Source of all values: a machine-learned model estimating the named method's output, not calculations or measurements. Some random noise has been added.

Here the best-site segregation energy for P at a site normally held by Ge sitting between the TiSi$_{2}$ film and the Ge (100) surface (remark: an idealized interface) is given by ML-estimated r²SCAN as -1.6 eV.
For a system consisting of an interstitial Ag atom at the junction of W (bcc) and Si (111) (remark: an idealized interface), the ML-estimated r²SCAN segregation energy (final minus initial energy as the dopant leaves the semiconductor interior for the best interface site) is -1.3 eV.
Our ML-estimated r²SCAN estimate of the best-site segregation energy (interface minus semiconductor interior) for the Lu/Si (110) heterointerface hosting the Mg_Si substitutional defect (remark: an idealized interface) is about -2.3 eV.
For Sb on Te's site next to interstitial Fe in zinc-blende CdTe (F-43m), the complex binding energy for neutral defects (isolated defects minus complex) at the ML-estimated HSE level of theory is about 1.7 eV.
The binding energy Eb (neutral pair from neutral constituents, > 0 is attractive) for the P(O)-Ge(La) complex in rhombohedral LaAlO3 (R-3c), according to ML-estimated HSE, is 4.2 eV.
The ML-estimated r2SCAN+rVV10 result for the relaxed interfacial work of separation of the Pt (111)/PtCoO$_{2}$ (01$\bar{1}$2) junction incorporating Ti at a dose of 5.8e14 cm^-2 (remark: this method has passed no lab check, and failed one on pairs that react) is 3.0 J/m².
Based on ML-estimated r²SCAN, the best-site segregation energy for the Pt$_{3}$Si (cementite type)/Ge (100) heterointerface hosting B on the Ge sublattice (remark: an idealized interface) is estimated at -0.5 eV.
The value we adopt for the ML-estimated HSE association energy (energy cost of separating the pair) for neutral defects of a N–In defect pair (N_Ge–In_Ge) in diamond-cubic Ge (Fd3̄m) is 1.5 eV.
For Cd$_{\mathrm{Ge}}$-Bi$_{\mathrm{Ge}}$ in zinc-blende GeSi (an ordered alloy), the ML-estimated HSE pairing energy (neutral defects, isolated defects minus complex) is 1.2 eV.
Turning to the S-on-Si substitution at the interface of Si (100) with an overlayer of alpha-FeSi$_{2}$ (tetragonal) (remark: an idealized interface), the ML-estimated r²SCAN segregation energy amounts to -1.25 eV.
ML-estimated r²SCAN puts the segregation energy per dopant atom for an interface between Ta$_{3}$Sn (relaxed from COD 4123983) and Si (111) containing the Ru_i defect (remark: an idealized interface) at -2.8 eV.
Going by ML-estimated r²SCAN, the segregation energy (minimum dopant energy over interface sites minus its energy within the semiconductor) for the alpha-FeSi$_{2}$/Ge (100) interface with Bi at a site normally held by Ge (remark: an idealized interface) should be about -1.93 eV.
